## cubic AsRuTa in F-43m, Rh on the As site, at the allowed chemical potentials that minimize its formation energy
ML-r²SCAN with HSE06 band edges results
remark: further charges may be stable
charge-state +1 formation energy (E_F at the VB maximum): 2.61 eV

## Y3RhN5 in I4/mcm
ML-r²SCAN+rVV10 results
net spin moment: 0.001 μB per atom

## orthorhombic MgMnO2 in Pna2_1
ML-r2SCAN meta-GGA results
cohesive energy (E_coh): 5.02 eV atom⁻¹

## cubic Cu2La6O in Fm-3m
ML-r2SCAN meta-GGA results
−ε′/ε″ (633 nm): 0.66

## tetragonal Ir2Sc2Zr in P4/mmm
ML-r2SCAN meta-GGA results
reflectivity at the dip: 42.6 %

## tetragonal BaMgNiSi in P4/nmm
ML-r2SCAN meta-GGA results
interband imaginary permittivity ε″ at 5 eV: 4.44

## RhSbSe in P213, Cl on Se's site, in the growth that favours it most
ML-r²SCAN with HSE06 band edges results
remark: further charges may be stable
charge-state 0 formation energy (E_F at the VB maximum): 1.24 eV

## tetragonal HgIn5Ni in P4/mmm
ML-r2SCAN meta-GGA results
lowest Drude plasma frequency: 6.49 eV

## orthorhombic Al17As9Lu3P6Zr6 in Fmmm
ML-r2SCAN meta-GGA results
CIELAB lightness: 75.2

## triclinic GaS3TeYZn in P1, absolute temperature 300 K
ML-r²SCAN+rVV10 results
κ_L along c: 3.06 W/m·K

## tetragonal La2N6Ti2Y in I4/mmm
ML-r2SCAN meta-GGA results
interband imaginary permittivity ε″ at 0.75 eV: 2.66

## rhombohedral In2O6TiZn in R3
ML-r2SCAN meta-GGA results
atomisation energy per atom including spin-orbit effects: 4.95 eV atom⁻¹

## monoclinic Au4Ba2CaSn3 in Pm
ML-r2SCAN meta-GGA results
maximum ρλ over the transport axes: 41.1 ×10⁻¹⁶ Ω m²

## monoclinic O9Pb3S2SiSr3 in P2_1
ML-HSE06 hybrid DFT results
estimated E_g^dir (with SOC): 3.43 eV

## tetragonal Ge3LaMg in P4/mmm
ML-r2SCAN meta-GGA results
interband ε_2 averaged over 800–2500 nm: 35.7

## cubic ZnS(110) with a tetragonal BaS3(001) overlayer, fit 2
ML-r²SCAN+rVV10 results
interfacial dipole energy: -0.33 eV